Surrogate-model predictions

Task: estimate the estimated HSE06 hybrid DFT result for a nearest-neighbor Co<sub>i</sub>–Cr<sub>i</sub> pair in c-Si (remark: shallow levels aren't counted).
Answer: (+1/+2) charge transition level above the VBM 0.43 eV